LiMn2AlTe4 (space group #121) | ML-r2SCAN+rVV10 and PBEsol+U | total infrared intensity: 1657 km/mol
Ba5In8Zn4O21 (space group #87) | ML-r2SCAN and HSE06 | total infrared intensity: 22425 km/mol